Estimates, from a fitted model

For each compound: ML-estimated elastic constant C44 [gigapascals]; ML-estimated thermal conductivity λ [W/(m K)]; ML-estimated characteristic Debye temperature [kelvin]; ML-estimated Young's modulus [GPa]; ML-estimated melting point T_m [kelvins]
Al₀.₈Co₅.₃₇₂Pd₀.₉₄₈W₀.₈₈ 128 18 440 262 1550
V₃.₆Ge₀.₄ 78 11 470 202 1905
MoHf0.0752C0.8648 173 21 620 421 2558
Pt₃.₂Au₀.₈Mo 102 19 260 242 1668
Mg₀.₉₉Mn₀.₀₁O₂H₂ 21.8 16 580 88 1013
Eu2Pb2O7 70 2.4 350 174 1764
GdFeAsSe 31.2 2.5 250 87 1626
NiAlNb 82 9 390 191 1631
Fe2.915Co0.01Ca0.081Mg0.069Al1.9Si3O12 93 4.3 710 234 1728
potassium hexachlorohafnate (K₂HfCl₆) 8.6 1.1 180 21.3 1015
Ta₀.₄Ti₀.₆ 25.9 12 200 76 1877
Al₀.₉₃Sc₀.₀₇N (P6₃mc, #186) 112 17 890 279 2446
NaRbBr₂ 5.8 1.4 170 21.2 901
In₅Sb₂P₃ 37.2 6.9 250 70 985
Al0.8Co6.32W0.264Cl0.616 (Pm-3m) 103 15 400 182 1439
NaBa3TaO6 44.1 1.2 310 112 2005
PtGa₃ 43.6 15 280 123 900
Nd3Cr(ClO2)3 38.5 1.7 310 91 1493
FO₂ 2.92 2.5 190 13.1 142
Ho2Sn2S7 37.4 0.9 290 86 1394
Sr(BrO3)2 17.0 1.6 260 41.7 776
Co₂LuB₂C 60 24 420 217 1926
nickel rhodite (NiRh₂O₄) 58 7.5 370 129 1713
BP₀.₉N₀.₁ 163 73 930 335 1998